Machine-learning estimates, not calculations

I4/m Hf5Te4(100) on F-43m BN(100); estimated r2SCAN+rVV10 (remark: this method failed a lab check: work of separation); ideal work of separation: 1.73 J/m2
Ca₄P₂O (001) [I4/mmm]/TiPtSn (100) [F4̄3m] interface; estimated r2SCAN+rVV10; ideal work of separation: 1.58 J/m2
WB (001) [I4₁/amd]/Ag₂F (101̄0) [P3̄m1] interface; estimated r2SCAN+rVV10; ideal work of separation: 2.14 J/m2
FeCo (110) [Pm3̄m]/GaSb (100) [F4̄3m] interface; estimated r2SCAN+rVV10 (remark: this method failed a lab check: work of separation); ideal work of separation: 2.27 J/m2
Pmmn RuB2(100) on F-43m InP(111)A; estimated r2SCAN+rVV10 (remark: this method failed a lab check: work of separation); ideal work of separation: 1.79 J/m2
Pm-3m HoMg(100) on Pm-3m MgPd(111); estimated r2SCAN+rVV10; ideal work of separation: 3.01 J/m2
Fm-3m Cu(100) on Pnnm NiSb2(101); estimated r2SCAN+rVV10; ideal work of separation: 1.99 J/m2
Ni₂B (101) [I4/mcm]/RbAlF₄ (100) [P4/mbm] interface; estimated r2SCAN+rVV10 (remark: this method failed a lab check: work of separation); ideal work of separation: 0.71 J/m2
P21/c Ba2TiO4(010) on Imma Zn2SnO4(101) [spinel (111)]; estimated r2SCAN+rVV10; ideal work of separation: 1.69 J/m2
Fm-3m Co(100) on Pm-3m HfRu(110); estimated r2SCAN+rVV10; ideal work of separation: 4.25 J/m2
P-6m2 MoC(10-10) on Fd-3m YPt2(110); estimated r2SCAN+rVV10; ideal work of separation: 3.67 J/m2
W (110) bonded to RuO₂ (101); estimated r2SCAN+rVV10 (remark: this method has passed no lab check, and failed one on pairs that react); ideal work of separation: 4.68 J/m2
Mo (111) [Im3̄m]/Ca (111) [Fm3̄m] interface; estimated r2SCAN+rVV10; ideal work of separation: 2.35 J/m2
P-3m1 Ta2C(01-11) on F-43m ZnS(100); estimated r2SCAN+rVV10 (remark: this method failed a lab check: work of separation); ideal work of separation: 2.23 J/m2
TaO₂ (110) [P4₂/mnm]/PdSi (011) [Pnma] interface; estimated r2SCAN+rVV10; ideal work of separation: 1.7 J/m2
Cu₆Sn₅ (001) [C2/c]/Ca₃Ti₂O₇ (100) [Cmc2₁] interface; estimated r2SCAN+rVV10 (remark: this method failed a lab check: work of separation); ideal work of separation: 0.87 J/m2
ZrTe₅ (010) [Cmcm]/LuS (100) [Fm3̄m] interface; estimated r2SCAN+rVV10; ideal work of separation: 0.74 J/m2
Fm-3m YSe(100) on P-3m1 Sc2C(0001); estimated r2SCAN+rVV10; ideal work of separation: 1.47 J/m2
HfS₃ (001) [P2₁/m]/LuNiSb (110) [F4̄3m] interface; estimated r2SCAN+rVV10; ideal work of separation: 1.18 J/m2
Ru₅Si₃ (110) [Pbam]/ThNi₂ (101̄0) [P6/mmm] interface; estimated r2SCAN+rVV10; ideal work of separation: 4.93 J/m2
K₂MgH₄ (001) [I4/mmm]/InGaN₂ (100) [Pmc2₁] [wurtzite (11-20)] interface; estimated r2SCAN+rVV10; ideal work of separation: 1.22 J/m2
BaAg₂ (011) [Imma]/PdCoO₂ (0001) [R3̄m] interface; estimated r2SCAN+rVV10; ideal work of separation: 3.08 J/m2
RbLuO₂ (0001) [R3̄m]/GaGeTe (0001) [R3̄m] interface; estimated r2SCAN+rVV10; ideal work of separation: 0.23 J/m2
Ti (0001) bonded to MoSi₂ (101); estimated r2SCAN+rVV10 (remark: this method has passed no lab check, and failed one on pairs that react); ideal work of separation: 4.53 J/m2